Surrogate-model predictions

alpha-Al2O3, H_i interstitial beside a Be_i interstitial by ML-HSE06 → energy released by the reaction Be_i(+2) + H_i(+1) → Be_i–H_i(+3) -0.45 eV